These calculated values have been blurred a little, so none is exact.

This section concerns diffusion of interstitial Zn in monoclinic ZrO2 (+2 charge state), whose migration barrier (within the (1 0 0) plane) in approximate HSE is 2.04 eV.
Within the approximate r²SCAN approximation, the segregation energy (from the interior of AlAs) for Al- or Ga-site Sc at the AlAs-on-GaAs(001) interface (1.56·10¹⁴ at./cm²) takes the value 0.1 eV.
With exchange and correlation described by approximate HSE, the metastable transition level below conduction band (+4/+3) for the C-Al pair (CO–AlZr) in monoclinic ZrO2 (P21/c) is about 4.2 eV.
For the metastable transition level above valence band (-1/-2) of the vacancy-Sn pair (VGa–SnGa) in InGaZnO4 (P2/m, atomically ordered alloy), approximate r²SCAN yields 0.84 eV.
